Estimates, from a fitted model

# ML-estimated elastic constant C11 [GPa]; ML-estimated Debye θ [K]; ML-estimated Young's modulus E [GPa]; ML-estimated bulk modulus [gigapascals]
Hf$_{0.84}$Y$_{0.16}$O$_{1.909}$ is 374 458 238 190
Br6 K2 S1 is 22.7 150 19.8 16
Yb3RhGe is 104 183 67 61
Sc$_{0.968}$Y$_{0.242}$Se$_2$ is 103 281 82 60
Ag3Pb2Cl11 is 32.3 138 18.8 24
Cr1 Ga2 is 133 330 120 90
Nb$_{0.5}$Pt$_{0.5}$ (Im$\bar{3}$m) is 441 355 320 240
N$_{1.5}$O$_{0.5}$ is 12.2 206 11.9 8
F6 Mn1 W1 is 34.4 247 37.2 16
Ir1 S4 Ti1 is 163 293 91 61
Rh$_{0.1904}$Nb$_{0.7616}$B$_2$ is 546 755 467 270
MgFe4Ge12 is 188 390 153 110
FePd2.7Ru0.3 is 240 318 182 190
C$_{0.5}$Ge$_{0.5}$ is 399 741 368 200
Cd2Sn is 67 176 43.3 46
As1 S4 Zn2 is 58 276 51 37
Al1 Cu2 Zn1 is 139 333 125 120
RbI0.8Br0.2 is 26.6 114 13.7 12
Ta$_{4.47}$Nb$_{0.3}$Te$_4$ is 90 187 72 52
Bi1 F4 Na1 is 97 283 64 54
Na3Gd2Cl9 is 38.5 218 27.8 26
PbMg$_{0.26}$Nb$_{0.74}$O$_3$ is 150 334 128 100
Eu1 I14 Rb4 Ti2 is 19.4 105 14.2 11
Ca1 H3 Tl1 (Pm$\bar{3}$m) is 65 246 47.7 32
In3AlAs4 (F-43m) is 89 268 78 63
Ga$_{0.95}$In$_{0.05}$As (F$\bar{4}$3m) is 110 335 107 72
GdSbO4 is 242 407 162 150
Ca$_4$OCl$_{5.4}$Cu$_{0.6}$ is 70 298 51 43
KHgCl3 is 33.9 156 22.3 21
Ca11 O13 Sr2 is 213 583 178 110
Co1 Ga1 Mn1 is 207 391 175 130
Cr0.8W0.2 is 404 517 311 200